Within ML-r2SCAN meta-GGA, BaCaLuNbO6 (P21) (temperature: 300) is found to have an isotropic average of the lattice thermal conductivity tensor at 300 K without isotopic disorder (phonon Boltzmann equation, r2SCAN meta-GGA) of 1.89 W m⁻¹ K⁻¹.

bilayer NiS2 was studied in ML-r²SCAN+rVV10 (remark: this method failed a lab check), where its interlayer separation energy equals 0.448 J m⁻².

Within ML-r²SCAN+rVV10, amorphous Si<sub>0.83</sub>B<sub>0.11</sub>P<sub>0.06</sub>O<sub>0.72</sub>N<sub>0.84</sub> (remark: a learned potential made the glass) is found to have a ΔE_form of -1.77 eV atom⁻¹.

Sr4Si2S5Se3 (P1, triclinic) was studied in ML-r²SCAN and r²SCAN+rVV10, where its total (electronic + ionic) dielectric constant equals 11.9.

Within ML-r2SCAN meta-GGA, the (0001) surface of Ti5Sb6 (P-31c) is found to have a r²SCAN adsorption energy of H of -0.10 eV.

Bi3GaIn12 (P4/mmm, tetragonal) was studied in ML-r2SCAN meta-GGA, where its bulk modulus B equals 40.7 GPa.

NdAu4Cd2 (I4/mmm) was studied in ML-r2SCAN meta-GGA, where its ρ(300 K) equals 17.6 μΩ cm.

Within ML-r2SCAN meta-GGA, AgSiO3 (C2/c, monoclinic) (remark: without LO-TO splitting) is found to have a maximum zone-center phonon frequency (no LO-TO splitting) of 1035 cm-1.

Migration of the Se vacancy in Mg38TeSe31S6 (P-6, hexagonal) (ion charge: 1, path: the easiest) was studied in ML-r²SCAN on a learned potential's paths, where its migration barrier equals 1.71 eV.

Within ML-r²SCAN+rVV10, ZnPtY2 (I4/mmm, tetragonal) is found to have an estimated E_gap of 0.00 eV.

a (10-11)-oriented Ni6V7 surface (R-3m, rhombohedral) was studied in ML-r2SCAN meta-GGA, where its γ_surf equals 2.63 J m⁻².

Ti2Y2O7/InSb was studied in ML-r²SCAN with hybrid band edges (remark: a learned potential made the glass; this method failed a lab check), where its electron tunneling barrier equals 2.45 eV.

MgMnVP2S8F2 (P-1, triclinic) (at a temperature of 300 K) was studied in ML-r²SCAN+U, where its isotopically pure κph equals 2.13 W m⁻¹ K⁻¹.

amorphous Si0.94Sc0.06O1.133N0.558 was studied in an ML model of a learned potential, where its mass per unit volume equals 2.61 g/cm³.

BaLaPdPt (Pmmn) was studied in ML-r2SCAN meta-GGA, where its average linear thermal expansion coefficient at 300 K equals 13.1 10⁻⁶/K.

Within ML-r²SCAN+rVV10, TaUKSe6 (P312, trigonal) is found to have a valence-band hole effective mass of 1.13 mₑ.

TaGaCa2O6 (C2/m, monoclinic) was studied in ML-r2SCAN meta-GGA, where its formation energy per atom equals -3.04 eV atom⁻¹.

Within ML-r2SCAN meta-GGA, cobalt containing dissolved palladium at 500 kelvin is found to have a grain boundary segregation free energy of -0.31 eV.

Within ML-r²SCAN+rVV10, monolayer ZrNCl on Tl(10-10) is found to have a Wad (unrelaxed) of 0.32 J m⁻².

RbCeSnSe4 (P4/nbm) was studied in ML-r2SCAN meta-GGA, where its CBM effective mass equals 2.12 mₑ.

MoNiGaGd4 (P1, triclinic) was studied in ML-r2SCAN meta-GGA, where its unscreened plasma frequency equals 1.89 eV.

Within ML-r²SCAN+rVV10, tetragonal Ag2BaGeS4(001) deposited on TiO2(100) [P4_2/mnm] (remark: this method failed a lab check) is found to have a work of interfacial separation of 0.45 J m⁻².

Na_Ca in AgCaSF (Ibam, orthorhombic) was studied in an ML model of the study of a defect (r²SCAN+rVV10, against HSE06's band edges) (remark: further charges may be stable), where its ΔHf of the defect at EF = E_VBM + Eg/2 in its most favorable growth limit equals -0.33 eV.

InAs0.9375P0.0625/AlAs0.125Sb0.875 on In0.215Ga0.785As(001) was studied in ML-HSE06 + SOC (remark: this method failed a lab check), where its conduction band offset (second layer relative to the first layer) equals 0.78 eV.

cubic RbAu(110) deposited on hexagonal AlN(10-10) was studied in ML-r²SCAN+rVV10 (remark: this method failed a lab check), where its work of interfacial separation equals 0.94 J m⁻².

Within ML-r²SCAN+rVV10 with HSE06 band edges, monolayer WSi2N4 on Zn(0001) (remark: this method failed a lab check) is found to have a Schottky barrier Φn of 0.96 eV.

P0.8Sc0.2O2.3/InGaP2 was studied in ML-r²SCAN with hybrid band edges (remark: a learned potential made the glass; this method failed a lab check), where its electron tunneling barrier equals 4.13 eV.

Within ML-r²SCAN with HSE06 band edges, 3C-SiC(001) with a ScRe2 overlayer (remark: this method failed a lab check) is found to have a Schottky barrier Φn of 0.34 eV.

Within ML-r²SCAN+rVV10, Ba3Si4P6 (P21/m) is found to have a formation energy per atom of -0.82 eV atom⁻¹.

hexagonal Co(0001) deposited on tetragonal ThOTe(001) was studied in ML-r²SCAN+rVV10 (remark: this method failed a lab check), where its work of interfacial separation equals 1.22 J m⁻².

Within ML-r²SCAN+rVV10, SrSb3 (C2/m) is found to have an estimated E_gap of 0.00 eV.

Within ML-r2SCAN meta-GGA, Pt3NiTa (C2/c, monoclinic) is found to have a formation energy per atom of -0.54 eV atom⁻¹.